Machine-learning estimates, not calculations

InP, substitutional Cl on the P sublattice diffusing with a P vacancy carrying total charge -1, zinc-blende by ML-predicted HSE06 -> rate-limiting migration barrier 2.31 eV
TiN, As on the Ti site paired with a Ti vacancy, rock-salt by ML-r2SCAN -> rate-limiting migration barrier 3.43 eV
Y2O3, +1 state of the As interstitial, bixbyite by ML-estimated HSE06 -> migration barrier 1.2 eV
ZrSiO4, diffusing Zn interstitials in charge state 0, zircon-type by surrogate r2SCAN -> migration enthalpy 0.35 eV
NiSi [Pnma], interstitial F atom, orthorhombic by estimated r2SCAN -> migration barrier 0.55 eV
wurtzite BeO, interstitial Sb atom in the +5 charge state by ML-estimated r2SCAN -> diffusion barrier 4.02 eV
BAs, interstitially diffusing Mn, q = 0, zinc-blende by ML-estimated r2SCAN -> migration barrier 1.69 eV
WS2, Ge_i in charge state +2, bulk 2H by surrogate r2SCAN -> diffusion barrier 1.31 eV
SiC, S_Si–V_Si pair, q = 0, 4H by ML-predicted HSE06 -> migration barrier 5.46 eV
wurtzite ZnO, Fe on interstitial sites, q = +3 by ML-r2SCAN -> hopping barrier for long-range diffusion 0.86 eV
La2O3 [P-3m1], migration of interstitial tantalum, hexagonal, charge +2 by surrogate r2SCAN -> kinetic barrier to long-range diffusion 1.72 eV
SnO2, Y_Sn + V_Sn complex [-5], rutile by ML-estimated HSE06 -> hopping barrier for long-range diffusion 2.61 eV
C, Pd interstitial [+2], diamond-cubic by surrogate r2SCAN -> activation energy for migration 3.3 eV
WSe2 [P63/mmc], migration of interstitial Br, bulk 2H, charge +1 by ML-predicted HSE06 -> migration barrier 0.87 eV
zinc-blende ZnTe, interstitially diffusing Ru in charge state +4 by ML-predicted HSE06 -> migration barrier 1.4 eV
ZrO2 [P21/c], Na migration by the interstitial mechanism, monoclinic, charge +1 by surrogate r2SCAN -> migration barrier 2.03 eV
litharge-type SnO, interstitial Bi in charge state -1 by ML-estimated r2SCAN -> migration energy 0.76 eV
Si2N2O, I_N bound to a nearest-neighbour N vacancy in the -1 charge state, orthorhombic by estimated r2SCAN -> energy barrier for diffusion (excluding formation) 4.57 eV
MgO, Cd in interstitial configuration with charge 0, rock-salt by ML-predicted r2SCAN -> activation energy for migration 0.68 eV
GaP, +1 state of Na(i), zinc-blende by estimated HSE06 -> rate-limiting migration barrier 1.06 eV
α-quartz SiO2, -2 state of interstitial Ge by surrogate r2SCAN -> migration barrier 1.07 eV
rutile TiO2, Pt in interstitial configuration with charge 0 by estimated r2SCAN -> migration barrier 0.95 eV
Si [Fd-3m], chromium migration by the interstitial mechanism, diamond-cubic, charge +1 by ML-predicted r2SCAN -> migration barrier 0.76 eV
YF3 [Pnma], +3 state of interstitial Ta, orthorhombic by estimated HSE06 -> migration energy 1.95 eV
MoS2, W(i) carrying total charge 0, bulk 2H by ML-r2SCAN -> activation energy for migration 1.5 eV
Al2O3, Re_i(+1), corundum by surrogate r2SCAN -> kinetic barrier to long-range diffusion 3.32 eV
GaN [P63mc], migration of interstitial Cr, wurtzite, charge +1 by ML-estimated r2SCAN -> migration barrier 1.39 eV
InGaAs2 [P-4m2], Cr atom at an interstitial site with charge +3, ordered zinc-blende by ML-HSE06 -> migration barrier 1.07 eV
TaN [P-6m2], Zr hopping via vacancies, WC-type, on N's site, paired with a vacancy of N by ML-predicted r2SCAN -> activation energy for migration 4.87 eV
β-Ga2O3, Mo interstitial with charge +3 by ML-predicted r2SCAN -> kinetic barrier to long-range diffusion 1.47 eV
ZnS [F-43m], 0 state of vacancy-assisted Nb on Zn sites (with V_Zn), zinc-blende by ML-r2SCAN -> hopping barrier for long-range diffusion 1.65 eV
fcc Ag, K_Ag + V_Ag complex by ML-predicted r2SCAN -> migration barrier 1.07 eV